Task: estimate the ML-DD-RSH-CAM with spin-orbit coupling result for Ca3Ce2PuN6 in C2/m.
Answer: predicted band gap 1.87 eV

Task: estimate the ML-GGA-PBEsol result for the (101) surface of Mg2C in P42/mnm.
Answer: WF 3.25 eV

Task: estimate the ML-r2SCAN meta-GGA result for the Ti<sub>2</sub>O (10-10) surface in P-3m1, trigonal.
Answer: WF 3.83 eV

Q: What does ML-r2SCAN meta-GGA give for amorphous Si55Sc31Al14 oxynitride with 30% N (remark: a learned potential made the glass)?
A: The formation energy per atom (ΔE<sub>f</sub>) is -2.56 eV/atom.

Task: estimate the ML-r2SCAN meta-GGA result for TiNbSb in I4/mmm, tetragonal.
Answer: formation energy -0.46 eV/atom

Task: estimate the ML-r2SCAN+rVV10 result for silicon-carbon-nitrogen-oxygen glass (22 at.% Si, 18 at.% C, 54 at.% N and 6 at.% O, mass density 2.773 g cm⁻³) (remark: a learned potential made the glass).
Answer: Young's modulus E 222 GPa

Task: estimate the ML-r2SCAN+rVV10 result for the Ce<sub>7</sub>TiO<sub>16</sub> (001) surface in I-4m2, tetragonal.
Answer: surface energy per unit area 1.26 J/m²

Q: What does ML-r2SCAN+rVV10 give for ordered Mg<sub>0.25</sub>Hg<sub>0.75</sub>MnGa<sub>4</sub>Se<sub>8</sub> in Pm, monoclinic?
A: The predicted band gap is 0.95 eV.

Task: estimate the ML-r2SCAN+D4 result for the (11-23) surface of In2Se in P-3m1.
Answer: WF 3.74 eV

Q: What does an ML model of the study of adsorption in HSE06+D4 (starting from r2SCAN's structures) give for the Ni<sub>5</sub>AuSb (011) surface in Cmcm, orthorhombic?
A: The adsorption energy E<sub>ads</sub> of H<sub>2</sub>O calculated using HSE06 with the D4 dispersion correction is -0.61 eV.

Q: What does ML-HSE06 hybrid DFT give for substitutional Sn on the In site (SnIn) in AgIn<sub>5</sub>S<sub>8</sub> in F-43m, cubic (remark: further charges may be stable)?
A: The donor level (+/0) above E<sub>v</sub> is 0.91 eV.

Q: What does ML-r2SCAN meta-GGA give for a neutral Sn vacancy (VSn) in Sr<sub>2</sub>AgSn in Fm-3m, cubic (Sn-rich)?
A: The E<sub>form</sub> is 1.61 eV.

Task: estimate the ML-HSE06 with spin–orbit coupling result for the Zn<sub>0.625</sub>Mg<sub>0.375</sub>S<sub>0.625</sub>Se<sub>0.375</sub>/MgTe heterojunction (substrate: GaAs(001)) (remark: this method failed a lab check).
Answer: E<sub>c</sub>(MgTe) - E<sub>c</sub>(Zn<sub>0.625</sub>Mg<sub>0.375</sub>S<sub>0.625</sub>Se<sub>0.375</sub>) 0.24 eV

Q: What does ML-GGA-PBEsol give for the Ni<sub>2</sub>Pb<sub>3</sub>O<sub>8</sub> (100) surface in C2/m, monoclinic?
A: The ionisation energy is 6.27 eV.

Q: What does ML-r2SCAN meta-GGA give for Rb2BaAu4 in I-42d?
A: The average electron effective mass is 0.48 m_e.

Task: estimate the ML-r2SCAN+U result for Cu<sub>3</sub>Zn<sub>16</sub>O<sub>19</sub> in P1, triclinic.
Answer: predicted band gap 1.00 eV

Task: estimate the ML-r2SCAN meta-GGA result for the (11-20) surface of YScAu2Si2 in P3m1.
Answer: WF 4.19 eV

Q: What does ML-r2SCAN+rVV10 give for Cs2PdBr4 in P4/mmm (remark: without LO-TO splitting)?
A: The highest Γ-point phonon frequency is 243 cm^-1.

Task: estimate the ML-r2SCAN+rVV10 with HSE06 band edges result for Ia-3d Gd3Ga5O12(110) on I-42d CuGaSe2(110) (remark: 4f levels left out).
Answer: E<sub>v</sub>(Gd<sub>3</sub>Ga<sub>5</sub>O<sub>12</sub>) - E<sub>v</sub>(CuGaSe<sub>2</sub>) -2.82 eV

Task: estimate the ML-HSE06 with spin–orbit coupling result for the GaAs/InGaAs (In fraction 0.6875) heterojunction (substrate: InP(001)) (remark: this method failed a lab check).
Answer: E<sub>v</sub>(GaAs) - E<sub>v</sub>(In<sub>0.6875</sub>Ga<sub>0.3125</sub>As) 0.11 eV

Task: estimate the ML-HSE06 with spin–orbit coupling result for the InGaAs (In fraction 0.1875)/ZnS<sub>0.25</sub>Se<sub>0.0625</sub>Te<sub>0.6875</sub> heterojunction (substrate: AlAs<sub>0.25</sub>Sb<sub>0.75</sub>(001)) (remark: this method failed a lab check).
Answer: E<sub>v</sub>(In<sub>0.1875</sub>Ga<sub>0.8125</sub>As) - E<sub>v</sub>(ZnS<sub>0.25</sub>Se<sub>0.0625</sub>Te<sub>0.6875</sub>) 0.40 eV

Q: What does ML-r2SCAN meta-GGA give for CrNi2Pt8 in C2/m?
A: The predicted band gap is 0.00 eV.

Q: What does ML-r2SCAN meta-GGA give for RhPt<sub>3</sub>Zn<sub>4</sub> in P4/mmm, tetragonal?
A: The plasma energy ħω_p is 6.11 eV.

Q: What does ML-r2SCAN meta-GGA give for Pt<sub>2</sub>AgGa<sub>2</sub> in P4/mbm, tetragonal?
A: The formation energy is -0.47 eV/atom.

Q: What does ML-DD-RSH-CAM give for antisite Po on the Sn sublattice (PoSn) in Sn<sub>3</sub>PoS<sub>8</sub> in R-3m, rhombohedral (remark: further charges may be stable)?
A: The acceptor level (0/-) above E<sub>v</sub> is 1.82 eV.

Task: estimate the ML-r2SCAN meta-GGA result for the YRhAs (502) surface in P2<sub>1</sub>3, cubic.
Answer: energy of adsorption of CO (r²SCAN meta-GGA) -1.97 eV

Q: What does ML-HSE06 with spin–orbit coupling give for the GeSn (Sn fraction 0.03125)/SiGe (Ge fraction 0.625) heterojunction (substrate: Si(001)) (remark: this method failed a lab check)?
A: The E<sub>c</sub>(Si<sub>0.375</sub>Ge<sub>0.625</sub>) - E<sub>c</sub>(Ge<sub>0.96875</sub>Sn<sub>0.03125</sub>) is -0.14 eV.

Q: What does ML-r2SCAN meta-GGA give for the Li<sub>3</sub>Ta<sub>3</sub>OS<sub>2</sub>F<sub>12</sub> (210) surface in P4/n, tetragonal?
A: The ionisation energy is 7.17 eV.

Q: What does ML-r2SCAN+rVV10 with HSE06 band edges give for Pm-3m HfRu(110) on P63/mmc BaAgSb(10-10) (remark: this method failed a lab check)?
A: The n-type SBH is 0.55 eV.

Task: estimate the ML-r2SCAN meta-GGA result for the Ba<sub>2</sub>SrGa<sub>2</sub>Sn<sub>2</sub> (114) surface in Immm, orthorhombic.
Answer: surface energy per unit area 0.63 J/m²

Task: estimate the ML-r2SCAN meta-GGA result for double perovskite Ca<sub>3</sub>WO<sub>6</sub> (remark: without LO-TO splitting).
Answer: highest Γ-point phonon frequency 810 cm^-1

Q: What does ML-HSE06 hybrid DFT give for substitutional La on the Ca site (LaCa) in CaO<sub>3</sub> in P-42<sub>1</sub>m, tetragonal (remark: further charges may be stable)?
A: The donor level (+/0) above E<sub>v</sub> is 3.40 eV.